RhSr2Si3 in P6/mmm was studied in ML-DFT-r2SCAN, where its bulk modulus equals 72 GPa.
Within ML-r2SCAN with HSE06's shift, amorphous GeTeSe (atomic ratio Ge:Te:Se = 28:55:17) (remark: a learned potential made the glass; this method failed a lab check) is found to have a predicted Tauc gap of 0.71 eV.
A (110) slab of Cd6Ca2As3PN12 in C2/c (from the bulk band edges) was studied in ML-DFT-HSE06, where its ionization energy equals 4.89 eV.
Within ML-PBEsol+U, AlGaAg4F10 in P1 is found to have a static permittivity of 9.7.